Surrogate-model predictions

ML-HSE06 run on alpha-GaN, La_Ga substitution next to a Te_N substitution finished: energy lowering upon pairing, La_Ga(0) + Te_N(+1) → La_Ga–Te_N(+1) = 0.11 eV
surrogate HSE06 run on rock-salt MgO, Al_Mg-Ca_Mg complex finished: binding energy (positive if they attract) (Fermi level at the valence band's top) = -0.06 eV
ML-estimated HSE06 run on monoclinic ZrO2 [P21/c], Cl on the O sublattice next to Cd substituting for Zr finished: stabilization energy of the pair in Cd_Zr(+1) + Cl_O(+3) → Cd_Zr–Cl_O(+4) = 1.27 eV
ML-HSE06 run on C [Fd-3m], extra Li atom between lattice sites next to Cr at a site normally held by C finished: binding energy of the 0 complex = 2.64 eV
ML-estimated HSE06 run on zinc-blende InP [F-43m], complex of an interstitial Fe atom and one O atom in an interstitial position at nearest-neighbour separation finished: binding energy for Fe_i(+2) + O_i(0) → Fe_i–O_i(+2) = 0.43 eV
ML-estimated HSE06 run on HfZrO4 [Pc], O_i defect with P substituting for Zr as its nearest neighbour, an ordered alloy finished: charge-neutral pair binding energy = 2.67 eV
estimated HSE06 run on CaF2 [Fm-3m], vacancy on the F site beside As in place of one Ca atom finished: binding energy of the complex formed via As_Ca(-1) + v_F(+1) → As_Ca–v_F(0) = 1.22 eV
ML-predicted HSE06 run on tetragonal rutile SnO2, In on Sn's site next to Ni on Sn's site finished: charge-conserving binding energy for In_Sn(+1) + Ni_Sn(0) → In_Sn–Ni_Sn(+1) = 0.66 eV
ML-HSE06 run on alpha-quartz SiO2, 1NN complex of the Lu_Si substitutional defect with a single F atom replacing O finished: binding energy with pair and constituents neutral = 6.27 eV
estimated HSE06 run on SiGe, ordered as zinc blende (the real alloy is random), C substituting for Ge next to a N interstitial finished: binding energy when E_F lies at mid-gap = 0.91 eV
ML-HSE06 run on sinoite (Si2N2O), extra, interstitial hydrogen atom paired with a lithium interstitial finished: binding energy evaluated at the conduction band's bottom = -0.21 eV
ML-HSE06 run on α-Al2O3, one Zr atom in place of a host Al atom as a nearest neighbour of Li occupying one Al site finished: binding energy at E_F = the valence band's top = -0.17 eV
ML-estimated HSE06 run on monoclinic HfO2, Re_Hf-Ta_Hf pair finished: charge-conserving binding energy for Re_Hf(+2) + Ta_Hf(+1) → Re_Hf–Ta_Hf(+3) = -0.35 eV
surrogate HSE06 run on beta-Si3N4 [P63/m], sulfur at a nitrogen site paired with zirconium substituting for silicon finished: binding energy of the +1 complex = 0.17 eV
ML-estimated HSE06 run on bixbyite In2O3, F on O's site next to Y on In's site finished: binding energy in the neutral charge state = 0.1 eV
ML-predicted HSE06 run on bulk 2H-MoS2, Si on Mo's site next to a vacancy of S finished: charge-neutral pair binding energy = 0.55 eV
ML-HSE06 run on 4H-SiC [P63mc], nearest-neighbor pair of Mo replacing a C atom and C on the Si site finished: Fermi-level-dependent binding energy at the conduction band's bottom = 2.38 eV
ML-predicted HSE06 run on zinc-blende GaP [F-43m], As on the Ga site paired with substitutional Sn on the Ga sublattice finished: binding energy (positive if they attract) (between neutral defects) = 0.18 eV
ML-estimated HSE06 run on diamond cubic Si [Fd-3m], Zn_Si substitutional defect in the first coordination shell of a single Ag atom replacing Si finished: binding energy when E_F lies at mid-gap = 1.69 eV
estimated HSE06 run on HfSiO4 [I41/amd], single C atom replacing O in the first coordination shell of B at a site normally held by Si finished: binding energy of the complex formed via B_Si(-1) + C_O(-1) → B_Si–C_O(-2) = -0.53 eV
ML-estimated HSE06 run on w-AlN, Se occupying one N site in the first coordination shell of N at an interstitial site finished: complex binding energy, Se_N(+1) + N_i(-1) → Se_N–N_i(0) = 0.97 eV
surrogate HSE06 run on bulk 2H-WSe2, Cl on the Se sublattice adjacent to substitutional Be on the W site finished: pair binding energy at total charge -2 = 2.01 eV
ML-estimated HSE06 run on wurtzite BeO, Ti_Be-H_i pair finished: binding energy for Ti_Be(-2) + H_i(-1) → Ti_Be–H_i(-3) = 0.17 eV
ML-estimated HSE06 run on zincite (ZnO), In in place of one Zn atom next to an extra, interstitial Li atom finished: complex binding energy for total charge +2 = -0.49 eV
surrogate HSE06 run on CuAu-I ordered InGaAs2 [P-4m2], Zn on the Ga sublattice adjacent to an interstitial Na atom, an ordered alloy finished: association energy for Zn_Ga(-1) + Na_i(+1) → Zn_Ga–Na_i(0) = 0.38 eV
estimated HSE06 run on zinc-blende ZnTe, Al on Zn's site next to interstitial Li finished: association energy for Al_Zn(+1) + Li_i(+1) + 2 e⁻ → Al_Zn–Li_i(0) = -0.2 eV
ML-HSE06 run on germanium, Bi on Ge's site next to interstitial O finished: binding energy of the complex formed via Bi_Ge(+1) + O_i(0) → Bi_Ge–O_i(+1) = 0.01 eV
ML-estimated HSE06 run on monoclinic Ga2O3, complex of Hf replacing a Ga atom and Sb in place of one Ga atom finished: neutral binding energy = 0.16 eV
ML-predicted HSE06 run on zinc-blende GaAs, 1NN complex of substitutional As on the Ga site with an empty As lattice site finished: binding energy with the Fermi level at the conduction band's bottom = 1.39 eV
ML-estimated HSE06 run on bixbyite Sc2O3, extra, interstitial N atom beside La substituting for Sc finished: binding energy (positive if they attract) (La_Sc(0) + N_i(-3) → La_Sc–N_i(-3)) = 0.67 eV
estimated HSE06 run on zinc-blende ZnSe [F-43m], interstitial C next to interstitial H finished: binding energy for C_i(-1) + H_i(+1) → C_i–H_i(0) = 1.79 eV
ML-predicted HSE06 run on crystalline InGaZnO4, with Ga and Zn ordered in rows, first-neighbour pair formed by the Al_Zn substitutional defect and the Na-on-Zn substitution finished: binding energy at E_F = the conduction band's bottom = 0.46 eV